Crystal; Symmetry; Method; Result
Zn2NiO3; Immm; ML-HSE06; clamped-ion dielectric permittivity ε(∞) 4.6
magnesium manganese sulfide (Mg4MnS5); I-4; ML-HSE06, on the structure from r2SCAN+rVV10; clamped-ion dielectric permittivity ε(∞) 3.9
gallium cadmium telluride (Ga2CdTe4); Cccm; ML-HSE06; clamped-ion dielectric permittivity ε(∞) 9
rubidium zinc platinum oxide (Rb2ZnPt2O6); C222; ML-r2SCAN; ε_elec from r2SCAN 4.5